Machine-learning estimates, not calculations

ML-estimated r2SCAN+rVV10 predicts that I4/mmm Ca2ZnN2(001) on P-4m2 AlInP2(001) [zincblende (100)] has an ideal work of separation of 1.03 J m-2.
ML-estimated r2SCAN+rVV10 predicts that a WC(10-11) [P-6m2]/Ga2AsP(100) [P-4m2] [zincblende (110)] junction (remark: this method failed a lab check: work of separation) has an ideal work of separation of 2.37 J m-2.